Approximate values: calculated results with some random noise added.

Using approximate PBE0, we find that the binding energy (positive if they attract) (Cl_O(+1) + Sn_Ga(+1) → Cl_O–Sn_Ga(+2)) for Sn_Ga-Cl_O in β-Ga2O3 (C2/m, no. 12) is about -0.98 eV.
Method: approximate HSE06; property: binding energy (positive if they attract) (Fermi level at the conduction band's bottom); structure: Ga on Si's site next to Sn on Si's site in alpha-quartz SiO2 (P3221) (remark: some electrons of Ga_Si–Sn_Si(-2) may be the host's own); value: -1.30 eV.
The approximate HSE06 result for the binding energy (positive if they attract) (Mg_Si(-1) + vanadium_Si(0) → Mg_Si–vanadium_Si(-1)) of substitutional vanadium on the Si site complexed with substitutional Mg on the Si site in 4H-SiC is 1.4 eV.
The approximate HSE06 result for the binding energy (positive if they attract) (Fermi level at the valence band's top) of As_Si-Al_Si in 4H-SiC (P63mc, no. 186) is 0.21 eV.
Entry for V_O-V_Ga in InGaZnO4 (P2/m, no. 10, atomically ordered alloy) (remark: v_Ga can rearrange into a lower defect): approximate PBE0 binding energy (positive if they attract) (v_Ga(-3) + v_O(+2) → v_Ga–v_O(-1)) = about 3.2 eV.
